Estimates, from a fitted model

ML-estimated band gap [eV]:
Li1.5K0.5GePt3O8 = 1.79
Ag0.4H0.6PbBrO = 2.93
ZnAg2GeS4 (I-4, No. 82) = 2.53
Ga0.44Sb1.56Se0.003 = 0.44
PrP2Tl2S7 = 2.60
Sn0.19Co0.81O2 = 1.01
BaCo2AsPO8 = 3.21
Pt0.0396Pd0.9494NCl3 = 1.84
Sr2TbTaO6 = 4.47
Mg0.75Cu0.25Zr2O5 (Cmcm, No. 63) = 3.00
Cu1.9Ni0.1O = 2.39
Ag3SeBr (Pm-3m, No. 221) = 0.83
SrNa4(CoO3)2 = 1.37
SrNaB5O9 = 4.88
Li2TiSO6 (R3, No. 146) = 3.74
Ga1.38Cu0.62S2.7 = 1.70
Si0.96Ge0.04 = 1.07
KAs8 (P-1, No. 2) = 1.10
CsGa5Hg8Te14Se2 = 1.08
KGd2Ag3S5 = 2.24
NdFe0.95Sc0.05O3 = 2.07
Cd0.75Al2.1Ag0.2B0.8Te3.2 = 2.02
SrH2O2 (P-3m1, No. 164) = 6.17
PrZn0.2Cu0.8AsO = 1.12